Surrogate-model predictions

Calculations on Fm-3m Pd(111) on Pbca HfO2(001) with surrogate r2SCAN+rVV10 (remark: this method failed a lab check: work of separation) yield a work of separation of 1.4 J/m2.

Calculations on CuPd(110) on V-ended V3Si(001) (A15 structure) with surrogate r2SCAN+rVV10 (remark: this method has passed no lab check, and failed one on pairs that react) yield a work of separation of 3.9 J/m2.

With surrogate r2SCAN+rVV10, we obtain for a B32 LiGa(110)/pyrite-type PdAs2(110) stack a work of separation of 1.6 J/m2.

With surrogate r2SCAN+rVV10, we obtain for a ζ-Fe2N-type V2C(110)/cubic C(100) stack (remark: this method failed a lab check: work of separation) a work of separation of 5.1 J/m2.